C₁₈H₁₃CaF₂N₂O₃ (space group P1̄) by ML-r²SCAN + SOC => r2SCAN Eg w/ SOC 2.72 eV
MgZn₂O₃ (space group P3̄m1) by ML-r²SCAN + SOC => r2SCAN Eg w/ SOC 2.71 eV
Cs₈ThMo₆O₂₄ (space group P1̄) by ML-r²SCAN + SOC => r2SCAN Eg w/ SOC 4.32 eV
Re13H16N2O3 (space group P-1) by ML-r²SCAN + SOC => r2SCAN Eg w/ SOC 1.17 eV
Sn₁₂H₁₆FeN₆O₂S₂ (space group Pc) by ML-r²SCAN + SOC => r2SCAN Eg w/ SOC 0.81 eV
LuBO₃ (space group P6₃/m) by ML-r²SCAN + SOC => r2SCAN Eg w/ SOC 5.31 eV
KGeI₂Br (space group Cm) by ML-r²SCAN + SOC => r2SCAN Eg w/ SOC 0.75 eV
NaMgAsPdF12 (space group R-3m) by ML-r²SCAN + SOC => r2SCAN Eg w/ SOC 2.19 eV